Output of a DFT surrogate (not calculations).

ML-r2SCAN+U predicts that the (1̄12) facet of CaMn₂O₁₀P₂ (P1, No. 1) (from the bulk band edges) has an ionization energy of 7.30 eV. ML-r2SCAN predicts that the (11̄0) facet of Sr₅B₆O₁₄ (P1, No. 1) (from the bulk band edges) has an ionization energy of 5.58 eV. ML-r2SCAN+U predicts that CoBaP₂O₇ (P1̄, No. 2) (remark: without LO-TO splitting) has a top optical phonon of 1197 cm-1. ML-r2SCAN predicts that Zr₂SnCaS₆ (R3, No. 146) has a predicted band gap of 1.20 eV.